None of the values below was calculated or measured; each is a machine-learned estimate of what the named method would yield. Some random noise has been added.

ML-estimated r2SCAN | a layer of Ru(0001) on a substrate of ZrC(110) (rock salt structure) with 9.6 atoms/nm² of chromium sandwiched between them (remark: not checked against measurements) | separation energy per unit area (after relaxation, impurity kept on the side that minimizes the energy) | about 4.3 J m⁻²
For Bi at the Al position paired with a Pt interstitial in alpha-aluminum(III) oxide (R-3c), ML-estimated HSE06 gives the pairing energy (neutral defects, positive = bound) as about 1.7 eV.
The ML-estimated r2SCAN value of the interfacial dopant segregation energy for one titanium atom in an interstitial position at the GdSi2/Si(001) interface (remark: an idealized interface) is -2.6 eV.
Property: pairing energy (neutral defects, energy released on pairing); system: the vanadium interstitial adjacent to the oxygen interstitial in diamond cubic silicon; ML-estimated HSE06 value: 0.1 eV.
[ML-estimated HSE06] The overall binding energy for a vacancy decorated with two As and two Bi on adjacent substitutional sites in Ge (remark: all defects neutral) is 6.4 eV.
Question: For a pair made of a substitutional carbon atom and a substitutional tungsten atom in diamond-cubic Ge (Fd-3m, No. 227), what is the binding energy (positive if they attract) (between neutral defects) in ML-estimated HSE06? Answer: 0.85 eV.
Using ML-estimated r2SCAN, we find that the work of adhesion (energy per area to part the interface into relaxed surfaces, leaving the impurity where the energy is lower) for Cu(111) bonded to NiGe(210) (MnP structure) with zirconium impurities at 7.0e14 cm⁻² in between (remark: not checked against measurements) is 2.1 J m⁻².
In the case of Ru on Ge's site next to interstitial Ta in diamond-cubic Ge (Fd-3m), the binding energy (positive if they attract) (between neutral defects) from ML-estimated HSE06 is 1.7 eV.
At the ML-estimated HSE06 level, the pairing energy (neutral defects, positive means attraction) for the As(Si)-O(Ge) associate in zinc blende SiGe (F-43m, an ordered alloy) is 1.5 eV.
For a system consisting of one silver atom in an interstitial position at the plane of contact between Nb3Sn (relaxed from COD 1523423) and Si(001) (remark: an idealized interface), the ML-estimated r2SCAN dopant segregation energy (best interface site relative to the semiconductor interior, negative if the interface is preferred) is -2.64 eV.
The short answer is that the ML-estimated HSE06 E_bind (> 0 is attractive) for neutral pair from neutral constituents for the Zr(Si)–Crᵢ center in zinc-blende SiGe (F-43m, No. 216, ordered alloy) is 1.21 eV.
Using ML-estimated r²SCAN+rVV10, we find that the work of separation after relaxation for NiAl(110)/WSi-terminated W5Si3(110) (W5Si3 structure) with fluorine impurities at 5.2e14 cm⁻² between film and substrate (remark: this method has passed no lab check, and failed one on pairs that react) is 1.8 J m⁻².
ML-estimated r2SCAN predicts the interfacial work of separation (both surfaces relaxed, impurity retained by the one that binds it more strongly) for Cu(001) on TaN(001) (rock salt structure) with 1.2e15 nitrogen atoms per square centimetre where the two meet (remark: not checked against measurements) to be 1.62 J m⁻².
Note that the ML-estimated HSE06 binding energy (positive if they attract) (between neutral defects) for the manganese–sulfur complex (Mn_{Hf}–S_{i}) in HfO2 (#29) is 3.58 eV.
Within ML-estimated r2SCAN, the best-site segregation energy for a single aluminum interstitial at the junction of ScGa3 and Si(110) (remark: an idealized interface) comes to -2.5 eV.
In ML-estimated HSE06, the binding energy (positive if they attract) (between neutral defects) associated with Ag_Si–Ptᵢ in zinc-blende Si₀.₅Ge₀.₅ (F4̄3m, #216, an ordered alloy) is 1.6 eV.
Within ML-estimated HSE06, the pair binding energy (positive means attraction) for neutral pair from neutral constituents for Ni on In's site next to interstitial Co in zinc-blende InP (F-43m) comes to about 1.3 eV.
